Neural-network predictions:

Crystal  Space group  Case  Theory  Remark  Result
Ti6Ge2Si (0001) surface  P-62m  -  ML-r2SCAN meta-GGA  -  r2SCAN-calculated hydrogen adsorption energy ΔE_H -1.5 eV
MgCsP  P4/nmm  H interstitial  an ML model of the study of a defect (r2SCAN, against HSE06's band edges)  further charges may be stable  defect formation energy E_f (EF at midgap, most favorable chemical potentials) 1.3 eV